Calculated results with some random noise added

At the approximate HSE06 hybrid DFT level, Zn on Si's site in diamond cubic Si in Fd-3m shows an E(0/-1) - E<sub>VBM</sub> of 0.21 eV.
According to approximate HSE06 hybrid DFT, N on O's site next to Zr on Al's site in α-Al2O3 in R-3c has an E(+2/+1) - E<sub>VBM</sub> of 1.05 eV.
According to approximate HSE06 hybrid DFT, the (F<sub>i</sub>–Mg<sub>Zr</sub>) defect complex in m-ZrO<sub>2</sub> (remark: Mg_Zr–F_i(-1) can rearrange into a lower defect; Mg_Zr–F_i can rearrange into a lower defect) has an E(-1/-3) - E<sub>VBM</sub> of 1.83 eV.
According to approximate HSE06 hybrid DFT, interstitial F in InGaZnO4 in P2/m (an ordered alloy) (remark: F_i can rearrange into a lower defect) has an E(0/-1) - E<sub>VBM</sub> of 0.7 eV.
At the approximate HSE06 hybrid DFT level, the Cl<sub>C</sub> defect in zinc blende SiC shows an E(+2/+1) - E<sub>VBM</sub> of 1.87 eV.
At the approximate HSE06 hybrid DFT level, F on O's site next to interstitial O in HfO2 in Pca21 (remark: F_O–O_i(-1) has rearranged away from the named sites; the host may rearrange around F_O–O_i(-3)) shows an E(-1/-3) - E<sub>VBM</sub> of 4.79 eV.
At the approximate HSE06 hybrid DFT level, La on Zr's site next to Y on Zr's site in HfZrO4 in Pc (an ordered alloy) (remark: the host may rearrange around La_Zr–Y_Zr(+1)) shows an E(+1/0) - E<sub>VBM</sub> of 0.91 eV.
According to approximate HSE06 hybrid DFT, the (P<sub>Si</sub>–B<sub>Si</sub>) defect complex in β-Si<sub>3</sub>N<sub>4</sub> has an E(+1/0) - E<sub>VBM</sub> of 0.41 eV.